ML-DFT (r2SCAN) gives a neutral vacancy on the U sublattice in U2Pt2Cd (P4/mbm) (uranium chemical potential at its upper limit) a formation energy E_f of 2.48 eV.